Learned estimates of DFT results for materials that may not exist (not simulated directly)

ML-r2SCAN meta-GGA predicts that a crystalline Ta3W/amorphous SiO2 stack (remark: a learned potential made the glass; this method failed a lab check) has an effective work function of 4.11 eV.

ML-r2SCAN meta-GGA gives a crystalline Zr3AlN4/amorphous Al2O3 stack (remark: a learned potential made the glass; this method failed a lab check) an effective work function of 3.95 eV.